formula & functional & remark & electron barrier from the first layer into the second [eV] \\
\hline
ZnTe/Hg0.625Zn0.375S0.75Te0.25 interface, coherently strained to (001)-oriented GaAs & ML-HSE06 with spin–orbit coupling & this method failed a lab check & -1.46 \\
CdxMg1−xS (x = 0.125)/In0.5Al0.5As0.5625P0.4375 interface, coherently strained to (001)-oriented ZnSe & ML-HSE06 with spin–orbit coupling & this method failed a lab check & -0.06 \\
InxGa1−xAs (x = 0.8125)/In0.8125Al0.1875As0.125P0.875 interface, coherently strained to (001)-oriented GaSb & ML-HSE06 with spin–orbit coupling & this method failed a lab check & 0.63 \\
AlAs1−xSbx (x = 0.5625)/Al0.0625Ga0.9375As0.0625Sb0.9375 interface, coherently strained to (001)-oriented GaSb & ML-HSE06 with spin–orbit coupling & this method failed a lab check & -0.19 \\
InP/In0.75Al0.25As0.75Sb0.25 interface, coherently strained to (001)-oriented In0.875Al0.125As & ML-HSE06 with spin–orbit coupling & this method failed a lab check & -0.07 \\
AlAs/InxGa1−xAs (x = 0.25) interface, coherently strained to (001)-oriented GaAs & ML-HSE06 with spin–orbit coupling & this method failed a lab check & -0.34 \\
Al0.4375Ga0.5625Sb/AlP on InAs(001) & ML-HSE06 with spin–orbit coupling & this method failed a lab check & -0.86 \\
In0.4375Al0.4375Ga0.125As/In0.6875Ga0.3125P on InP(001) & ML-HSE06 with spin–orbit coupling & this method failed a lab check & -0.07 \\
InxGa1−xAs (x = 0.125)/Al0.625Ga0.375As0.375Sb0.625 interface, coherently strained to (001)-oriented In0.125Al0.875As & ML-HSE06 with spin–orbit coupling & this method failed a lab check & 0.49 \\
InxGa1−xAs (x = 0.4375)/GaAs1−xSbx (x = 0.625) interface, coherently strained to (001)-oriented GaAs & ML-HSE06 with spin–orbit coupling & this method failed a lab check & 0.53 \\
Si1−xGex (x = 0.9375)/Ge interface, coherently strained to (001)-oriented Si0.75Ge0.25 & ML-HSE06 with spin–orbit coupling & this method failed a lab check & 0.02 \\
InAs1−xPx (x = 0.9375)/InxGa1−xAs (x = 0.625) interface, coherently strained to (001)-oriented GaAs0.875P0.125 & ML-HSE06 with spin–orbit coupling & this method failed a lab check & -0.28 \\